Within an ML model of the study of adsorption in HSE06+D4 (starting from r2SCAN's structures), CuSbSe(100) (Imm2) is found to have an oxygen adsorption energy E_ads at the HSE06-D4 level of 1.31 eV. Within ML-HSE06, the lanthanum nickel rhenium oxide La₅NiRe₃O₁₆ (P1̄) is found to have an electronic dielectric constant of 5.34. the cesium sodium hafnium telluride CsNaHfTe₃ (C2/c) was studied in ML-r2SCAN and r2SCAN+rVV10, where its εs equals 10.9. Within ML-HSE06 on a learned potential's paths, O migration by the vacancy mechanism in HfTi3O8 (P1) (charge: -2, path: the easiest) is found to have an activation energy for migration of 0.69 eV.